Within ML-r²SCAN+rVV10, Ag2TeS4 (Pbam, #55) is found to have a binding energy per atom relative to free atoms (SOC included) of 2.9 eV per atom.